Machine-learning estimates, not calculations

With ML-predicted HSE06, we obtain for C on the Hf site paired with a Si_O substitution in monoclinic HfO2 (remark: shallow levels aren't counted) a ε(+6/+4) referenced to the valence band edge of 1.63 eV.
Calculations on a complex of Re replacing a La atom and Ti at a La site in rhombohedral LaAlO3 (R-3c) with surrogate HSE06 (remark: shallow levels aren't counted) yield a position of the -1/-2 level above the VBM of 4.66 eV.
Calculations on manganese on the gallium site adjacent to the vanadium interstitial in indium gallium zinc oxide InGaZnO₄ (P2/m, monoclinic) (compositionally ordered alloy) with surrogate HSE06 (remark: shallow levels aren't counted) yield an ε(+2/+1) − E_v of 2.4 eV.
Calculations on the first-neighbour pair formed by one W atom in place of a host B atom and one Ge atom in place of a host B atom in cubic BN with ML-estimated HSE06 (remark: shallow levels aren't counted) yield a transition level above valence band (+3/+2) of 1.78 eV.